Calculated results with some random noise added

When the N_O-Si_Al complex in corundum (Al2O3) is calculated with approximate HSE06, the transition level ε(0/+1) measured down from the CBM is 5.65 eV.